Within ML-DFT-r2SCAN, Ca5GeP2 (Pnma) is found to have an estimated band gap of 0.69 eV. Within ML-DFT-HSE06, a substitutional Li impurity at the Be site (Li(Be)) in BeZn3Te4 (I-42m) (remark: further charges may be stable) is found to have a transition level above valence band (0/-1) of 0.06 eV. Se migration by the interstitial mechanism in CdMg7Se8 (F-43m) (path: the easiest) was studied in ML-r2SCAN on a learned potential's paths, where its migration barrier equals 0.44 eV. The (100) surface of Ga3In4Ba (P4/mmm) was studied in ML-DFT-r2SCAN, where its surface energy equals 0.60 J/m². PtCoAs6 (C2/m) was studied in ML-r2SCAN+rVV10, where its formation energy equals -0.30 eV per atom. A vacant Ru site (Vac(Ru)) in Bi2RuNiZr2 (I-42d) was studied in ML-DFT-HSE06 (remark: further charges may be stable), where its transition level above valence band (+1/0) equals 0.68 eV. The (100) surface of GaCa4LiAs4 (Cm) was studied in ML-DFT-r2SCAN, where its ionization potential equals 3.31 eV. WCdSr2O6 (I4/m) was studied in ML-DFT-r2SCAN, where its mean electron effective mass equals 2.18 electron masses. Within ML-r2SCAN+rVV10, WTeSe (P-6m2) is found to have a hole mass of 0.82 m_e. Within ML-DFT-HSE06, amorphous Si96Ti4 oxynitride with 8% N (remark: a learned potential made the glass) is found to have an estimated gap with tail states of 4.20 eV. RhAlPtO6 (P-31c) was studied in ML-DFT-r2SCAN, where its estimated band gap equals 0.00 eV. Interstitial H (H(i)) in MoSeS (P-3m1) was studied in ML-DD-RSH-CAM (remark: further charges may be stable), where its transition level above valence band (+1/0) equals 0.87 eV.